Values estimated by a neural network for possibly hypothetical materials

ML-r2SCAN meta-GGA run on BaO₂₀Ta₇Y (space group Amm2) finished: distance to the next conduction band = 0.08 eV
ML-r2SCAN meta-GGA run on Ca₅Tl₆Y (space group Immm) finished: unscreened plasma energy of free electrons = 4.78 eV
ML-r2SCAN meta-GGA run on AlC₂PTa₄ (space group P-6m2) finished: hydrostatic bulk modulus = 222 GPa
ML-r2SCAN meta-GGA run on NbIrP (space group Pmm2) finished: resistivity times mean free path along worst axis = 32.2 ×10⁻¹⁶ Ω m²